Under ambient conditions, Al₀.₂F₀.₆Co₆.₃₂W₀.₈₈ has an ML-estimated elastic stiffness c_12 of 120 GPa.

Under ambient conditions, CsCdTeCl7 has an ML-estimated elastic stiffness c_12 of 16 GPa.

Under ambient conditions, SnTe0.9Se0.1 (Pnma) has an ML-estimated bandgap of 0.39 eV.

Under ambient conditions, Fe₀.₉₉Ni₀.₀₁S has an ML-estimated bulk modulus of 61 gigapascals.